Neural-network predictions for known or invented materials

Formula & Symmetry & System & Theory & Result \\
\hline
zinc indium bismuth sulfide (Zn$_{2}$InBi$_{3}$S$_{8}$) & Fd$\bar{3}$ & T/K = 300 & ML-r2SCAN+rVV10 & lattice contribution to thermal conductivity in the isotopically pure limit 1.47 W m-1 K-1 \\
copper hafnium oxide (Cu$_{2}$HfO$_{4}$) & Imma & T/K = 300 & ML-DFT (r2SCAN) & lattice contribution to thermal conductivity in the isotopically pure limit 7.1 W m-1 K-1 \\
calcium manganese tungsten nitride (Ca$_{2}$MnWN$_{4}$) & Pmn2$_{1}$ & - & ML-DFT (r2SCAN) & isotopically pure average lattice thermal conductivity at room temperature (r2SCAN, BTE) 9.4 W m-1 K-1 \\
MgSb$_{2}$Se$_{4}$ & C2/m & T/K = 300 & ML-r2SCAN+rVV10 & lattice contribution to thermal conductivity in the isotopically pure limit 2.04 W m-1 K-1 \\
vanadyl arsenate & C2 & T/K = 300 & ML-DFT (r2SCAN) & lattice contribution to thermal conductivity in the isotopically pure limit 5.3 W m-1 K-1 \\
potassium tetrachromate & Pbcm & T/K = 300 & ML-DFT (r2SCAN) & lattice contribution to thermal conductivity in the isotopically pure limit 0.68 W m-1 K-1 \\
BaGePtO$_{5}$ & C2/c & T/K = 300 & ML-DFT (r2SCAN) & lattice contribution to thermal conductivity in the isotopically pure limit 5.9 W m-1 K-1 \\
magnesium zinc telluride (MgZn$_{2}$Te$_{3}$) & Cc & - & ML-DFT (r2SCAN) & isotopically pure average lattice thermal conductivity at room temperature (r2SCAN, BTE) 12.0 W m-1 K-1 \\
GaInMg2CO7 & P6_3/mmc & - & ML-DFT (r2SCAN) & isotopically pure average lattice thermal conductivity at room temperature (r2SCAN, BTE) 11.7 W m-1 K-1 \\
Cs$_{5}$GeP$_{3}$ & C2/m & - & ML-DFT (r2SCAN) & isotopically pure average lattice thermal conductivity at room temperature (r2SCAN, BTE) 0.35 W m-1 K-1 \\
CrSn$_{13}$AsSe$_{10}$S$_{6}$ & P$\bar{1}$ & temperature: 300 & ML-r2SCAN+rVV10 & isotopically pure average lattice thermal conductivity at room temperature (r2SCAN, BTE) 1.07 W m-1 K-1 \\
Eu$_{2}$Ge$_{2}$O$_{7}$ & P2$_{1}$ & T/K = 300 & ML-DFT (r2SCAN) & lattice contribution to thermal conductivity in the isotopically pure limit 2.23 W m-1 K-1 \\